{"compound": "non-crystalline Ge₀.₃₁Se₀.₅₂S₀.₁₇", "method": "an ML model of a learned potential", "ρ [g cm⁻³]": 3.55}
{"compound": "non-crystalline germanium magnesium oxynitride (Mg/(Ge+Mg) = 0.13, N/(N+O) = 0.37)", "method": "an ML model of a learned potential", "ρ [g cm⁻³]": 3.84}
{"compound": "non-crystalline strontium silicon oxynitride (Si/(Sr+Si) = 0.31, N/(N+O) = 0.17)", "method": "an ML model of a learned potential", "ρ [g cm⁻³]": 4.05}
{"compound": "amorphous As oxide", "method": "an ML model of a learned potential", "ρ [g cm⁻³]": 3.52}